compound  symmetry  theory  universal anisotropy index
NiZr$_8$  I4/mmm  ML-r2SCAN  1.5
Mn$_9$Si$_2$B$_8$  R$\bar{3}$  ML-r2SCAN  0.17
PtTeS$_4$  C2/m  ML-r2SCAN+rVV10  7
NbSnLaO$_6$  P4$_2$nm  ML-r2SCAN+U  1.7
NiRu3  Pmmm  ML-r2SCAN  0.27
Ru$_3$Se  Pm$\bar{3}$m  ML-r2SCAN  0.9
Y$_3$Sc$_6$Ge$_2$Ru$_3$Pt$_4$  P$\bar{3}$m1  ML-r2SCAN  0.3
Mg2Rh3Ge  R-3m  ML-r2SCAN  0.5
Pd$_6$Nb$_4$Ta$_3$  R$\bar{3}$m  ML-r2SCAN  0.5
Mn$_4$RhCuSe$_8$  P2$_1$/m  ML-r2SCAN  0.3
AlNb$_3$N  Immm  ML-r2SCAN  0.9
Os$_2$CaSi$_2$  I4/mmm  ML-r2SCAN  0.25
LaY$_3$Sc$_2$Ge$_2$Rh  P$\bar{3}$1m  ML-r2SCAN  0.5
PoCo  Pm$\bar{3}$m  ML-r2SCAN  0.6
La$_4$FS$_3$  Cmmm  ML-r2SCAN+rVV10  2.2
InMnCoHf  F$\bar{4}$3m  ML-r2SCAN  1.8